These notes report only estimates from a machine-learned model of what the named methods would give, not calculations or measurements. Some random noise has been added.

According to estimated HSE06, the neutral-pair binding energy (positive when the pair is more stable than its separate neutral parts) for Ru at an interstitial site adjacent to substitutional Sn on the Si site in SiGe equals about 0.2 eV.
We report the estimated HSE06 pair binding strength (energy by which the neutral pair lies below its separate neutral constituents) for the H interstitial immediately neighbouring Cu at a site normally held by Y in Y2O3 (Ia-3) as 4.5 eV.
Our estimated r2SCAN estimate of the segregation energy (negative when the best interface site is more stable than a site inside the semiconductor) for a single N atom replacing Ge in the interfacial region of Hf2Cu/Ge(001) (remark: an idealized interface) is about -4.6 eV.
Based on estimated HSE06, the neutral-state binding energy for the Ti interstitial in the first coordination shell of a single Na interstitial in Ge is estimated at 0.9 eV.
Question: For Zn at an interstitial site at the interface of Si(001) with an overlayer of amorphous ErLaO3 (remark: an idealized interface; a learned potential made the glass), what is the dopant segregation energy (positive if the dopant prefers the semiconductor interior to every interface site) in estimated r2SCAN? Answer: -1.8 eV.
According to estimated HSE06, the pair stabilization energy (energy saved by combining two neutral defects into a neutral complex) for substitutional Ca on the Ti site and Li on the Ti sublattice on neighbouring sites in tetragonal SrTiO3 equals -0.8 eV.
As for a film of W(110) on CaZrO3(001) (orthorhombic perovskite structure) with 1/2 ML of Cl at the interface (remark: not checked against measurements), the relaxed work of separation with estimated r2SCAN comes out at 0.14 J/m².
For reference, the estimated r2SCAN work of separation (relaxed separated slabs minus the joined interface, per unit area, with the impurity on its preferred side) for Ta(110) in contact with rhombohedral trifluoride-type AlF3(01-12) across an interface containing B at an areal density of 7.3 nm^-2 (remark: not checked against measurements) is 0.5 J/m2.
In the case of Mg occupying one Ge site where YCu2 meets Ge(001) (remark: an idealized interface), the bulk-to-interface segregation energy from estimated r2SCAN is about -2.1 eV.
